Neural-network predictions (not simulated directly):

[ML-r²SCAN+rVV10 with HSE06 band edges] YZn3As3 [Ama2], S on As's site (remark: further charges may be stable): E(+/0) - E_VBM = 0.8 eV
[ML-DD-RSH-CAM] Mg₂BCN₂O₂ [No. 122], interstitial B (Bᵢ) (remark: further charges may be stable): E(+/0) - E_VBM = 3.8 eV
[ML-r²SCAN+rVV10 with HSE06 band edges] HgGa₄As₄Se [No. 160], substitutional Mg on the Hg site (MgHg) (remark: further charges may be stable): E(+/0) - E_VBM = 0.0 eV
[ML-DD-RSH-CAM] Hf3ZrO8 [R-3m], interstitial H (remark: further charges may be stable): E(+/0) - E_VBM = 4.8 eV
[ML-DFT-HSE06] scandium orthovanadate (ScVO₄) [No. 63], substitutional F on the O site (F(O)) (remark: further charges may be stable): E(+/0) - E_VBM = 3.1 eV
[ML-DFT-HSE06] Ti2RhIrAs2 [Pm], Se on As's site (remark: further charges may be stable): E(+/0) - E_VBM = 1.7 eV
[ML-DFT-HSE06] MgSe [Fm-3m], I on Se's site (remark: further charges may be stable): E(+/0) - E_VBM = 2.7 eV
[ML-r²SCAN+rVV10 with HSE06 band edges] diarsenic trisulfide (As₂S₃) [No. 144], substitutional F on the S site (FS) (remark: further charges may be stable): E(+/0) - E_VBM = 1.0 eV
[ML-r²SCAN with HSE06 band edges] In₃GaPa₁₂N₂₄ [No. 8], In antisite on the Ga site (InGa) (remark: further charges may be stable): E(+/0) - E_VBM = 0.2 eV
[ML-DFT-HSE06] ZnAl2Te4 [I-4], Te on Al's site (remark: further charges may be stable): E(+/0) - E_VBM = 0.8 eV
[ML-DFT-HSE06] MgGaSiAs3 [P2221], V on Mg's site (remark: further charges may be stable): E(+/0) - E_VBM = 0.6 eV
[ML-r²SCAN+rVV10 with HSE06 band edges] Sc3GaTe6 [Cmc21], Zr on Sc's site (remark: further charges may be stable): E(+/0) - E_VBM = 1.0 eV
[ML-r²SCAN with HSE06 band edges] La₄Hf₃O₁₂ [No. 2], interstitial O (Oᵢ) (remark: further charges may be stable): E(+/0) - E_VBM = 0.8 eV
[ML-DFT-HSE06] HfS2 [P-3m1], S vacancy (remark: further charges may be stable): E(+/0) - E_VBM = 1.8 eV
[ML-DD-RSH-CAM] barium monoxide (BaO) [No. 194], substitutional B on the O site (BO) (remark: further charges may be stable): E(+/0) - E_VBM = 3.2 eV
[ML-DD-RSH-CAM] LiCuAl₂S₄ [No. 82], interstitial Al (Alᵢ) (remark: further charges may be stable): E(+/0) - E_VBM = 3.6 eV
[ML-r²SCAN with HSE06 band edges] pyrite platinum dinitride, substitutional O on the N site (ON) (remark: further charges may be stable): E(+/0) - E_VBM = 1.6 eV
[ML-DD-RSH-CAM] tellurium(VI) oxide (TeO₃) [No. 60], missing O atom (VO) (remark: further charges may be stable): E(+/0) - E_VBM = 3.0 eV
[ML-DFT-HSE06] Mg₅Al₆O₁₄ [No. 14], substitutional Ir on the Al site (IrAl) (remark: further charges may be stable): E(+/0) - E_VBM = 2.1 eV
[ML-r²SCAN+rVV10 with HSE06 band edges] trirubidium antimonide (Rb₃Sb) [No. 194], substitutional Sr on the Rb site (SrRb) (remark: further charges may be stable): E(+/0) - E_VBM = 0.6 eV
[ML-DD-RSH-CAM] YCuTe₂ [No. 156], substitutional Ru on the Cu site (RuCu) (remark: further charges may be stable): E(+/0) - E_VBM = 0.7 eV
[ML-r²SCAN+rVV10 with HSE06 band edges] Ba₃SrLa₃ScP₈ [No. 64], substitutional O on the P site (OP) (remark: further charges may be stable): E(+/0) - E_VBM = 0.7 eV
[ML-DFT-HSE06] bismuth triselenide (Bi₂Se₃) [No. 12], substitutional vanadium on the Bi site (remark: further charges may be stable): E(+/0) - E_VBM = 0.2 eV
[ML-DFT-HSE06] lanthanum scandium oxide (LaScO₃) [No. 62], substitutional Cl on the O site (ClO) (remark: further charges may be stable): E(+/0) - E_VBM = 5.4 eV
[ML-r²SCAN with HSE06 band edges] AgHg₂GaS₄ [No. 121], Hg antisite on the Ag site (HgAg) (remark: further charges may be stable): E(+/0) - E_VBM = 1.2 eV
[ML-DD-RSH-CAM] LaBO3 [P21/m], N on O's site (remark: further charges may be stable): E(+/0) - E_VBM = 2.4 eV
[ML-DD-RSH-CAM] KIO4 [I41/a], Sr on K's site (remark: further charges may be stable): E(+/0) - E_VBM = 5.9 eV
[ML-r²SCAN with HSE06 band edges] lanthanum orthotantalate (LaTaO₄) [No. 14], substitutional vanadium on the La site (remark: further charges may be stable): E(+/0) - E_VBM = 2.6 eV
[ML-DD-RSH-CAM] MgGe₂O₅ [No. 63], interstitial Ge (Geᵢ) (remark: further charges may be stable): E(+/0) - E_VBM = 5.9 eV
[ML-r²SCAN with HSE06 band edges] CaMnBeP₂ [No. 11], P antisite on the Ca site (PCa) (remark: further charges may be stable): E(+/0) - E_VBM = 0.6 eV